Neural-network predictions for possibly hypothetical materials.

| compound | space group | system | method | remark | result |
|---|---|---|---|---|---|
| Cu2ScSbTe2 | Cmc21, no. 36 | (310) slab | ML-r2SCAN+rVV10 | - | surface energy 0.5 J/m2 |
| Th3Y2Pt2Ge | P-42m, no. 111 | - | ML-r2SCAN meta-GGA | - | formation energy -0.9 eV/atom |
| LaTa | Cmcm, no. 63 | - | ML-r2SCAN meta-GGA | - | plasma frequency 3.7 eV |
| Rh(001) on a M′-fergusonite-structured YTaO4(−111) substrate | - | - | ML-r2SCAN+rVV10 | this method failed a lab check | work of separation 1.4 J/m² |
| LaPd3 on Si(001), with segregated Y | - | - | ML-r2SCAN meta-GGA | - | interface energy -0.4 J/m² |
| Mg15Mn2In18W | Fd-3m, no. 227 | - | ML-r2SCAN meta-GGA | - | bulk modulus 50 GPa |
| Bi4Sb2Br3 | R-3m, no. 166 | (10-17) slab | ML-r2SCAN+rVV10 | - | surface energy 0.3 J/m2 |
| Mg2Be4Se3 | P2/m, no. 10 | - | ML-r2SCAN+rVV10 | - | predicted band gap 0.0 eV |
| RbAgP2O6 | C2/c | - | ML-r2SCAN meta-GGA | - | predicted band gap 3.4 eV |
| C18H12O14Yb2 | R3, no. 146 | - | ML-r2SCAN+rVV10 | - | formation energy -0.9 eV/atom |
| film of Ta3W on a-HfO2 | - | - | ML-r2SCAN meta-GGA | a learned potential made the glass | unrelaxed work of separation 3.4 J/m² |
| Si2O3S | P21, no. 4 | - | ML-r2SCAN+rVV10 | - | mean electron effective mass 0.6 m_e |
| cubic CdSe(110)/GaSe(0001) (P63/mmc) stack | - | - | ML-r2SCAN+rVV10 with HSE06 band edges | - | valence offset (film less substrate) -0.5 eV |
| Ca(111) on MgTiO3(0001) (ilmenite structure) | - | - | ML-r2SCAN+rVV10 with HSE06 band edges | - | electron barrier 0.5 eV |
| C7H9InN4S2 | P1 | - | ML-r2SCAN+rVV10 | - | mean electron effective mass 4 m_e |
| RbNa3Li12Ge4O16 | I4/m, no. 87 | - | ML-r2SCAN meta-GGA | - | static dielectric constant 10 |